formula & symmetry & system & method & lattice thermal conductivity [W/(m K)] \\
\hline
La4HfMn2SiSe6S6 & Pc & at 300 K & ML-r²SCAN & 0.99 \\
Zr2TlCl7 & P21/m & temp. 300 K & ML-r2SCAN+U+rVV10 & 0.58 \\
Pd2SiSe4 & Pnma & temp. 300 K & ML-r²SCAN & 3.9 \\
AgCdAl2SmTeS5 & P21/c & temp. 300 K & ML-r²SCAN & 0.75 \\
CdBe4Te5 & I-4m2 & at 300 K & ML-r2SCAN+rVV10 & 11.1 \\
NbRbOBr4 & C2 & temp. 300 K & ML-r2SCAN+rVV10 & 1.19 \\
ZnSe2O6F2 & P-3 & temp. 300 K & ML-r2SCAN+rVV10 & 1.66 \\
In7Zn4TlHf4N16 & I-42m & temp. 300 K & ML-r²SCAN & 22.4 \\
LuTaO4 & P21/c & at 300 K & ML-r²SCAN & 5.2 \\
Sc3SbS3 & I4132 & at 300 K & ML-r2SCAN+rVV10 & 3.8 \\
HgZnSrS3 & Pmm2 & temp. 300 K & ML-r2SCAN+rVV10 & 1.05 \\
YCsF4 & Cmcm & temp. 300 K & ML-r2SCAN+U & 1.24 \\